Q: What does ML-r2SCAN+rVV10 with HSE06 band edges give for a purple plague (111) contact to ML palladium diselenide (remark: this method failed a lab check)?
A: The Ec − EF at the interface is 0.9 eV.